Surrogate-model predictions

[ML-r2SCAN+rVV10] Fm-3m PtIn2 (111) on an I41/amd TiO2 (112) substrate (remark: this method failed a lab check: work of separation): work of separation = 0.62 J/m2
[ML-r2SCAN+rVV10] F-43m BeS (110) on a Pa-3 MgTe2 (110) substrate: work of separation = 0.4 J/m2
[ML-r2SCAN+rVV10] P43212 Y2Ge2O7 (001) on a P4/nmm SrHBr (001) substrate: work of separation = 0.45 J/m2
[ML-r2SCAN+rVV10] R-3 BaSnF6 (01-12) on a Fm-3m Cs2ZrCl6 (100) substrate: work of separation = 0.28 J/m2
[ML-r2SCAN+rVV10] Fm-3m Au (100) on a Pnma BaCl2 (100) substrate (remark: this method failed a lab check: work of separation): work of separation = 0.51 J/m2
[ML-r2SCAN+rVV10] Pa-3 PtP2 (100) on a P4/nmm LaOBr (001) substrate: work of separation = 0.58 J/m2
[ML-r2SCAN+rVV10] I4/mcm Ba3SiO5 (112) on a Pnma Ca2Si (011) substrate: work of separation = 1.6 J/m2
[ML-r2SCAN+rVV10] R-3m Y2C(0001) on F-43m ErAuSn(110) (remark: this method failed a lab check: work of separation): work of separation = 2.41 J/m2
[ML-r2SCAN+rVV10] Pm-3m LuPd (110) on a Cmce Ga (100) substrate: work of separation = 2.26 J/m2
[ML-r2SCAN+rVV10] I4/mcm Zr2Si (001) on a Pnnm PtGe2 (110) substrate: work of separation = 3.2 J/m2
[ML-r2SCAN+rVV10] P4/mbm Hf3Si2 (100) on a Fm-3m PaAs (100) substrate: work of separation = 2.25 J/m2
[ML-r2SCAN+rVV10] I4/mmm TiAl3 (001) on an I4/mmm ZrH2 (101) substrate: work of separation = 2.77 J/m2